ML estimates for real and hypothetical materials (not calculations):

When CaFe2Te4 in Fd-3m is calculated with ML-r2SCAN+U, with HSE06's ε∞, the static dielectric constant ε0 is 15.9.